## a-Al₀.₄₈Si₀.₄₄Zr₀.₀₈O₁.₇₆
ML-r2SCAN meta-GGA results
remark: a learned potential made the glass
formation energy: -3.04 eV/atom

## MgSO₄ [C2/m, monoclinic]
ML-r²SCAN+rVV10 results
predicted band gap: 6.47 eV

## amorphous Ta88Ba12 oxide
ML-r²SCAN with HSE06's shift results
remark: a learned potential made the glass; this method failed a lab check
predicted Tauc gap: 4.69 eV

## TaLi₃S₄ [P4̄3m, cubic], temperature: 300
ML-r²SCAN+rVV10 results
mean lattice thermal conductivity with one isotope of each element at 300 K by the Boltzmann equation in r2SCAN: 2.30 W/(m K)

## Cu₃Au (111)–BeO (101̄0) (wurtzite structure) interface
ML-r²SCAN+rVV10 results
remark: this method failed a lab check
work of separation: 0.65 J/m²

## Sr2(MoO4)(OH)2 [C2/c], interstitial O, in the growth that favours it most
ML-r²SCAN with HSE06 band edges results
remark: further charges may be stable
formation energy with Fermi level in mid gap: 2.11 eV

## Al₂Pd₃Hf [Cmce, orthorhombic]
ML-r2SCAN meta-GGA results
plasma frequency: 3.74 eV

## Co₃Zr₃Li₆K₃Ge₂S₁₃ [P2₁/m, monoclinic]
ML-r²SCAN+D4 results
shear modulus: 27.3 GPa

## UAc₂NaS₆ [Pbca, orthorhombic]
ML-r2SCAN meta-GGA results
electronic permittivity: 6.16

## Ag₂NiCoInZn₇Zr₂ [P4mm, tetragonal]
ML-r2SCAN meta-GGA results
bulk modulus: 112 GPa

## CaCu₂GeSe₄ [I4̄2m, tetragonal]
ML-r2SCAN meta-GGA results
electronic permittivity by r2SCAN: 8.6

## Ag₄WHf₃(011̄5) surface [R3̄m, rhombohedral]
ML-r2SCAN meta-GGA results
surface energy: 1.62 J/m²

## K₃OI [Pm3̄m, cubic]
ML-r²SCAN and r²SCAN+rVV10 results
electronic permittivity: 2.99

## OsNa₂Rb₃O₆ [C2/m, monoclinic]
ML-r2SCAN meta-GGA results
predicted band gap: 0.08 eV

## a-Ca₀.₅₅Ta₀.₃₈Hf₀.₀₇O₁.₆₄
ML-r²SCAN+rVV10 results
remark: a learned potential made the glass
Young's modulus: 84 GPa

## MoInAgF₆ [P3̄1c, trigonal]
ML-r²SCAN+U results
mean electron effective mass: 8.9 electron masses

## TaAl3 on ZnSe(110)
ML-r²SCAN with HSE06 band edges results
remark: this method failed a lab check
electron barrier: 0.58 eV

## VYO₄ [Cmc2₁, orthorhombic]
ML-r²SCANh results
electronic permittivity: 4.71

## Ni₈Ba₇C₁₄O₄₃ [C2/c, monoclinic], point defect V_O⁰, O-rich conditions
ML-r²SCAN+U results
formation energy: 4.20 eV

## Mn₅Tm₂Ge₆O₂₅ [P321, trigonal]
ML-r2SCAN meta-GGA results
hole mass: 9.4 m_e

## Ir₅MgAs [P4/mmm, tetragonal]
ML-r2SCAN meta-GGA results
bulk modulus: 242 GPa

## SnIn₂O₅ [Cmcm, orthorhombic], point defect Cr_Sn
ML-HSE06 hybrid DFT results
remark: further charges may be stable
transition level above valence band (0/-1): 2.01 eV

## Y4SnC2Se [C2/m]
ML-HSE06 hybrid DFT results
predicted band gap: 0.00 eV

## MnUK₈I₂Cl₁₄ [C2/m, monoclinic]
ML-r²SCAN+U results
mean electron effective mass: 19.8 electron masses

## AuSi5 [I4/mcm]
ML-r2SCAN meta-GGA results
bulk modulus: 96 GPa

## TiAcNa₂B₃O₉ [C2/c, monoclinic]
ML-r2SCAN meta-GGA results
electronic permittivity by r2SCAN: 3.25

## Ba₃H₅I(100) surface [Cmcm, orthorhombic], from the bulk band edges
ML-r²SCAN+rVV10 results
ionization potential: 4.49 eV

## RhAs on GaN(000-1)
ML-r²SCAN with HSE06 band edges results
remark: this method failed a lab check
electron barrier: 1.46 eV

## VOF [Pnma, orthorhombic]
ML-r²SCAN+U results
hole mass: 6.0 m_e

## Zn (0001)–SiC (110) (zinc blende structure) interface
ML-r²SCAN+rVV10 with HSE06 band edges results
electron barrier: 0.56 eV

## HfHgAg₂SeS₃ [P1̄, triclinic]
ML-DD-RSH-CAM with spin-orbit coupling results
predicted band gap: 1.90 eV

## RuRh₃ [P6̄m2, hexagonal], Rh/Ru site exchange, charge: 0
ML-r2SCAN meta-GGA results
energy to exchange two nearby atoms: -0.24 eV